Estimated by a model fitted to DFT

bcc W (110)/hexagonal FeSn (20-21) junction / ML-predicted r2SCAN+rVV10 / W_sep: 3.39 J m-2
orthorhombic MgTe2O5 (010)/TiO2 (100) [P4_2/mnm] junction / ML-predicted r2SCAN+rVV10 / W_sep: 0.57 J m-2
monoclinic CoGe (001)/cubic BaO (100) junction / ML-predicted r2SCAN+rVV10 (remark: this method failed a lab check: work of separation) / W_sep: 1.61 J m-2
hexagonal MoC (11-20)/η′-Cu6Sn5 (001) junction / ML-predicted r2SCAN+rVV10 / W_sep: 2.77 J m-2
orthorhombic Bi2SiO5 (110)/tetragonal CuInS2 (103) junction / ML-predicted r2SCAN+rVV10 / W_sep: 0.44 J m-2
orthorhombic PtSi (100)/cubic SrS (100) junction / ML-predicted r2SCAN+rVV10 (remark: this method failed a lab check: work of separation) / W_sep: 0.95 J m-2
hexagonal TaB2 (0001)/rhombohedral KNdS2 (0001) junction / ML-predicted r2SCAN+rVV10 (remark: this method failed a lab check: work of separation) / W_sep: 0.65 J m-2
orthorhombic CaZrO3 (100)/perovskite NdRhO3 (100) junction / ML-predicted r2SCAN+rVV10 / W_sep: 3.16 J m-2
I4/mcm Ni2B(101) on Pnma NiSi(011) / ML-predicted r2SCAN+rVV10 / W_sep: 4.33 J m-2
cubic LaPt2 (110)/cubic MgSe (100) junction / ML-predicted r2SCAN+rVV10 (remark: this method failed a lab check: work of separation) / W_sep: 1.39 J m-2
marcasite-type NiSb2 (101)/fcc Al (100) junction / ML-predicted r2SCAN+rVV10 / W_sep: 1.48 J m-2
bcc Cr (110)/orthorhombic YGe3 (001) junction / ML-predicted r2SCAN+rVV10 / W_sep: 2.94 J m-2
film of Cd (0001) on brookite-structured TiO2 (110) / ML-predicted r2SCAN+rVV10 (remark: this method failed a lab check: a work of adhesion's change between two substrates) / W_sep: 0.55 J m-2
Pnnm CrB4(101) on I4/mmm NbPd3(001) / ML-predicted r2SCAN+rVV10 / W_sep: 4.63 J m-2
P21/m Nb2Se3(10-1) on C2/m BaBiO3(111) / ML-predicted r2SCAN+rVV10 (remark: this method failed a lab check: work of separation) / W_sep: 1.34 J m-2
film of TiAl (101) on Al-terminated Nb2AlC (0001) / ML-predicted r2SCAN+rVV10 (remark: this method has passed no lab check, and failed one on pairs that react) / W_sep: 3.31 J m-2
cubic MgPd (111)/orthorhombic Fe3C (010) junction / ML-predicted r2SCAN+rVV10 / W_sep: 2.89 J m-2
Cmcm Y3Ge4(001) on Pnma PdSi(111) / ML-predicted r2SCAN+rVV10 / W_sep: 2.06 J m-2
hexagonal Mg (0001)/orthorhombic YSi (010) junction / ML-predicted r2SCAN+rVV10 / W_sep: 1.32 J m-2
Fd-3m ZrMo2(100) on P63/mmc Cd(10-10) / ML-predicted r2SCAN+rVV10 / W_sep: 3.02 J m-2
rhombohedral CdCN2 (01-12)/cubic MgS (100) junction / ML-predicted r2SCAN+rVV10 / W_sep: 0.48 J m-2
γ′-Cu3Al (001)/fcc Rh (110) junction / ML-predicted r2SCAN+rVV10 / W_sep: 3.99 J m-2
P63/mmc Co(0001) on R-3m Bi2Se3(0001) / ML-predicted r2SCAN+rVV10 (remark: this method failed a lab check: work of separation) / W_sep: 1.06 J m-2
Cmcm SrSn(001) on R-3m HgIn(10-14) / ML-predicted r2SCAN+rVV10 / W_sep: 1.29 J m-2
Pm-3m PrHg(111) on Fm-3m NbN(100) / ML-predicted r2SCAN+rVV10 / W_sep: 1.67 J m-2
fcc Au (111)/zinc-blende ZnTe (111)B junction / ML-predicted r2SCAN+rVV10 (remark: this method failed a lab check: work of separation) / W_sep: 0.88 J m-2
cubic Ir (110)/cubic CoSi (110) junction / ML-predicted r2SCAN+rVV10 / W_sep: 4.5 J m-2
Pnnm CuSe2(010) on R-3m Bi3Se4(0001) / ML-predicted r2SCAN+rVV10 / W_sep: 0.3 J m-2
hexagonal YGa2 (10-11)/monoclinic Nb6C5 (021) junction / ML-predicted r2SCAN+rVV10 / W_sep: 2.47 J m-2
bcc Li (100)/tetragonal Nb3Si2 (100) junction / ML-predicted r2SCAN+rVV10 / W_sep: 2.28 J m-2
cubic ZrB12 (100)/scheelite-type CaZnF4 (001) junction / ML-predicted r2SCAN+rVV10 (remark: this method failed a lab check: work of separation) / W_sep: 1.26 J m-2
orthorhombic VB (010)/hexagonal PtSn (10-11) junction / ML-predicted r2SCAN+rVV10 / W_sep: 4 J m-2